Calculated results with some random noise added

approximate HSE06 gives N on S's site next to N on S's site in 2H-WS2 (P63/mmc) a binding energy of the 0 complex of -0.23 eV.
approximate HSE06 gives Mg in place of one Al atom next to a vacant Al site in α-Al2O3 (remark: Mg_Al–v_Al(0) can rearrange into a lower defect; Mg_Al–v_Al can rearrange into a lower defect; v_Al can rearrange into a lower defect) a binding energy of the neutral pair of 1.62 eV.
approximate HSE06 predicts that a complex of C on the As site and Zn at a Ga site in In0.5Ga0.5As, with In and Ga in alternate (001) planes (the real alloy is mostly random) has a binding energy (positive if they attract) (Fermi level at the valence band's top) of -0.41 eV.
approximate HSE06 gives the O_i-O_i complex in InGaZnO4 (P2/m) (an ordered alloy) an energy gain upon O_i(-2) + O_i(0) → O_i–O_i(-2) of 0.65 eV.